Estimated by a model fitted to DFT

## RbN3 (100)/MgI2 (0001) stack
ML-estimated r2SCAN+rVV10 results
interfacial work of separation: 0.2 J/m²

## LiZn (111)/Cr2AlC (0001) stack
ML-estimated r2SCAN+rVV10 results
interfacial work of separation: 2.79 J/m²

## Fm-3m PbSe(100) on P-4m2 CdZnTe2(112) [zincblende (110)]
ML-estimated r2SCAN+rVV10 results
interfacial work of separation: 0.3 J/m²

## V (110)/MoB2 (01−12) interface
ML-estimated r2SCAN+rVV10 results
remark: this method has passed no lab check, and failed one on pairs that react
interfacial work of separation: 5.36 J/m²

## Pt2Si (101)/ErMg (111) stack
ML-estimated r2SCAN+rVV10 results
interfacial work of separation: 3.58 J/m²

## Pm-3m YAg(110) on R-3m BaTiF6(01-12)
ML-estimated r2SCAN+rVV10 results
remark: this method failed a lab check: work of separation
interfacial work of separation: 1.32 J/m²

## P-3m1 Sc2C(01-11) on P-3m1 Ta2C(10-10)
ML-estimated r2SCAN+rVV10 results
interfacial work of separation: 4.15 J/m²

## Pt2Si (101)/PdCu3 (111) stack
ML-estimated r2SCAN+rVV10 results
interfacial work of separation: 3.01 J/m²

## TaP (001)/bcc W (110) stack
ML-estimated r2SCAN+rVV10 results
interfacial work of separation: 5.76 J/m²

## Nb3Pt (111)/Mn2Au (110) stack
ML-estimated r2SCAN+rVV10 results
interfacial work of separation: 3.25 J/m²

## SmRh (111)/ScNiBi (110) stack
ML-estimated r2SCAN+rVV10 results
remark: this method failed a lab check: work of separation
interfacial work of separation: 2.48 J/m²

## HfSe2 (0001)/Au2O3 (010) stack
ML-estimated r2SCAN+rVV10 results
interfacial work of separation: 0.86 J/m²

## CuAl2 (211)/CdCl2 (0001) stack
ML-estimated r2SCAN+rVV10 results
remark: this method failed a lab check: work of separation
interfacial work of separation: 0.27 J/m²

## YGe (111)/ZrRh3 (111) stack
ML-estimated r2SCAN+rVV10 results
interfacial work of separation: 3.2 J/m²

## NiB (010)/Ca3SnO (100) stack
ML-estimated r2SCAN+rVV10 results
remark: this method failed a lab check: work of separation
interfacial work of separation: 1.19 J/m²

## Ti2Se (100)/Mo (100) stack
ML-estimated r2SCAN+rVV10 results
interfacial work of separation: 3.98 J/m²

## La3TaO7 (100)/Cu2HgGeS4 (001) stack
ML-estimated r2SCAN+rVV10 results
interfacial work of separation: 1 J/m²

## bcc W (110)/KTbS2 (0001) stack
ML-estimated r2SCAN+rVV10 results
remark: this method failed a lab check: work of separation
interfacial work of separation: 0.36 J/m²

## CaZrO3 (100)/orthorhombic SrZrO3 (001) stack
ML-estimated r2SCAN+rVV10 results
interfacial work of separation: 2.9 J/m²

## YPt2 (111)/CaZn2As2 (0001) stack
ML-estimated r2SCAN+rVV10 results
remark: this method failed a lab check: work of separation
interfacial work of separation: 1.89 J/m²

## Zn (0001)/Cu2O (111) stack
ML-estimated r2SCAN+rVV10 results
remark: this method failed a lab check: work of separation
interfacial work of separation: 1.33 J/m²

## HfSiS (001)/Mo3Te4 (01-12) stack
ML-estimated r2SCAN+rVV10 results
interfacial work of separation: 0.28 J/m²

## HoN (100)/Si (111) stack
ML-estimated r2SCAN+rVV10 results
interfacial work of separation: 1.94 J/m²

## Fd-3m Bi2Ir2O7(100) on P21/m NbSe3(001)
ML-estimated r2SCAN+rVV10 results
interfacial work of separation: 0.7 J/m²

## DyH2 (111)/K3As (0001) stack
ML-estimated r2SCAN+rVV10 results
remark: this method failed a lab check: work of separation
interfacial work of separation: 0.43 J/m²

## Cr3C2 (001)/V2GaC (10-10) stack
ML-estimated r2SCAN+rVV10 results
interfacial work of separation: 3.29 J/m²

## Fm-3m ZrN(100) on Pm-3m TiRe(110)
ML-estimated r2SCAN+rVV10 results
interfacial work of separation: 3.44 J/m²

## ZrRu (100)/TaSi2 (0001) stack
ML-estimated r2SCAN+rVV10 results
interfacial work of separation: 4.89 J/m²

## Zr5Si3 (10-10)/ZrRu (100) stack
ML-estimated r2SCAN+rVV10 results
interfacial work of separation: 4.88 J/m²

## BaAg2 (011)/RbDyS2 (10-14) stack
ML-estimated r2SCAN+rVV10 results
remark: this method failed a lab check: work of separation
interfacial work of separation: 0.91 J/m²

## Hf2S (0001)/Zr3Al3C5 (0001) stack
ML-estimated r2SCAN+rVV10 results
interfacial work of separation: 4.3 J/m²

## P42/nmc HgI2(001) on Fd-3m ZnRh2O4(110)
ML-estimated r2SCAN+rVV10 results
interfacial work of separation: 0.87 J/m²